Estimated by a model fitted to DFT

W on the Hf sublattice and a vacancy on the O sublattice side by side in polar orthorhombic HfO2 was studied in ML-predicted HSE06, where its binding energy (positive if they attract) (W_Hf(0) + v_O(+1) → W_Hf–v_O(+1)) equals 0.71 eV.